Estimated by a model fitted to DFT

## SrZnO₂(001) with a K(110) overlayer
ML-predicted r2SCAN+rVV10 results
remark: this method failed a lab check: work of separation
work of separation: 0.68 J/m²

## K₂S(110) with an InGaSb₂(100) [zincblende (110)] overlayer
ML-predicted r2SCAN+rVV10 results
work of separation: 0.47 J/m²

## CuGaS₂(110) with a Nb₃Sn(110) overlayer
ML-predicted r2SCAN+rVV10 results
remark: this method failed a lab check: work of separation
work of separation: 3.11 J/m²

## Te(101̄0) with a NiAl(110) overlayer
ML-predicted r2SCAN+rVV10 results
remark: this method failed a lab check: work of separation
work of separation: 1.34 J/m²

## Fm-3m ScSb(100) on P-6m2 WC(10-10)
ML-predicted r2SCAN+rVV10 results
work of separation: 1.85 J/m²

## LaMg₂(110) with an YH₂(110) overlayer
ML-predicted r2SCAN+rVV10 results
work of separation: 1.85 J/m²

## Fm-3m Co(100) on Cmcm TiSi2(001)
ML-predicted r2SCAN+rVV10 results
work of separation: 4.17 J/m²

## trigonal La₂O₃(011̄1) with a Na₂O(111) overlayer
ML-predicted r2SCAN+rVV10 results
work of separation: 0.71 J/m²

## Pm-3m PrHg(110) on Pn-3m Ag2O(110)
ML-predicted r2SCAN+rVV10 results
remark: this method failed a lab check: work of separation
work of separation: 3.84 J/m²

## Ba₂SnO₄(001) with a NiAl(110) overlayer
ML-predicted r2SCAN+rVV10 results
remark: this method failed a lab check: work of separation
work of separation: 1.06 J/m²

## I4/m Ti5Se4(110) on P-3m1 SrMg2As2(10-11)
ML-predicted r2SCAN+rVV10 results
remark: this method failed a lab check: work of separation
work of separation: 0.69 J/m²

## BiOCl(001) with a Na₂S₅(011) overlayer
ML-predicted r2SCAN+rVV10 results
work of separation: 0.21 J/m²